Ta2NbCrO9 in C2 / ML-HSE06, on the structure from r2SCAN+U, of the electrons alone, at long wavelengths / index of refraction: 2.22
Cr3AlSn2S8 in #166 / ML-HSE / index of refraction: 2.96
Ga3O7P in #160 / ML-r²SCAN / index of refraction: 1.79
Ga7LuP8 in F-43m / ML-r²SCAN / index of refraction: 3.13